Machine-learning estimates for materials that may not exist (not calculations):

| compound | space group | system | functional | remark | result |
|---|---|---|---|---|---|
| Be1 Cd1 O2 | No. 31 | - | ML-r2SCAN+rVV10 | without LO-TO splitting | highest zone-center phonon frequency 802 cm-1 |
| ordered Mg2.5Zn0.5N2 | No. 59 | - | ML-DFT-HSE06 | - | electronic permittivity 5.0 |
| monolayer Bi2Te3 on Zn(0001) | - | - | ML-r2SCAN+rVV10 | - | unrelaxed work of separation 0.5 J/m² |
| La2 Na1 Nb1 O6 | No. 2 | (0 1 -1) surface plane | ML-DFT-r2SCAN | - | surface energy 0.8 J/m2 |
| Au1 Ca1 Sc1 | No. 216 | - | ML-DFT-r2SCAN | - | shear modulus 15 GPa |
| As5 Co5 Ta4 | No. 82 | O_As | ML-r2SCAN with HSE06 band edges | further charges may be stable | transition level above valence band (0/-1) 1.0 eV |
| film of GaAs (100) on SrSiO3 (10-1) | - | - | ML-r2SCAN+rVV10 with HSE06 band edges | - | valence offset (film less substrate) 4.3 eV |
| YAgF4 | I41md | Zr on Y's site | ML-DFT-HSE06 | further charges may be stable | transition level above valence band (+1/0) 3.9 eV |
| Ni2B (110)/TiSe2 (0001) stack | - | - | ML-r2SCAN+rVV10 | this method failed a lab check | work of separation 1.8 J/m² |
| Ba1 Bi2 Mg1 Sr1 | No. 36 | - | ML-DFT-r2SCAN | - | estimated band gap 0.7 eV |
| Co1 Rb2 Rh2 Se4 | No. 69 | - | ML-DFT-r2SCAN | - | mean electron effective mass 1.8 m_e |
| CBr3F | Pbca | - | ML-DFT-HSE06 | - | estimated band gap 4.8 eV |